{"compound": "sodium tetrachloroindate", "space_group": "P-42c", "method": "ML-r2SCAN+rVV10 shifted to the HSE06 gap", "photon energy hν at the 1 per micron onset of direct absorption [eV]": 5.07}
{"compound": "Se2IBr", "space_group": "C2/c", "method": "ML-r2SCAN+rVV10 shifted to the HSE06 gap", "photon energy hν at the 1 per micron onset of direct absorption [eV]": 1.55}
{"compound": "Cs3Sr2NpO6", "space_group": "C2/m", "method": "ML-r2SCAN shifted to the HSE06 gap", "photon energy hν at the 1 per micron onset of direct absorption [eV]": 3.34}
{"compound": "Ba3GeB2As2", "space_group": "P-1", "method": "ML-r2SCAN+rVV10 shifted to the HSE06 gap", "photon energy hν at the 1 per micron onset of direct absorption [eV]": 1.32}
{"compound": "GeNb(AsO4)3", "space_group": "R3c", "method": "ML-r2SCAN shifted to the HSE06 gap", "photon energy hν at the 1 per micron onset of direct absorption [eV]": 4.93}
{"compound": "CsInW2O8", "space_group": "P-3m1", "method": "ML-r2SCAN shifted to the HSE06 gap", "photon energy hν at the 1 per micron onset of direct absorption [eV]": 6.45}
{"compound": "BiRuTeO6", "space_group": "P-31c", "method": "ML-r2SCAN shifted to the HSE06 gap", "photon energy hν at the 1 per micron onset of direct absorption [eV]": 1.85}
{"compound": "silicon nitride imide", "space_group": "Cmc2_1", "method": "ML-r2SCAN shifted to the HSE06 gap", "photon energy hν at the 1 per micron onset of direct absorption [eV]": 6.99}
{"compound": "K2RbScF6", "space_group": "P6_3", "method": "ML-r2SCAN shifted to the HSE06 gap", "photon energy hν at the 1 per micron onset of direct absorption [eV]": 9.03}
{"compound": "Cr15Ta16O84(SO4)", "space_group": "R3m", "method": "ML-r2SCAN+rVV10 shifted to the HSE06 gap", "photon energy hν at the 1 per micron onset of direct absorption [eV]": 3.35}
{"compound": "Zn2(SeO3)F2", "space_group": "Pnma", "method": "ML-r2SCAN shifted to the HSE06 gap", "photon energy hν at the 1 per micron onset of direct absorption [eV]": 6.24}
{"compound": "Tc2Si3", "space_group": "P2/c", "method": "ML-r2SCAN shifted to the HSE06 gap", "photon energy hν at the 1 per micron onset of direct absorption [eV]": 1.25}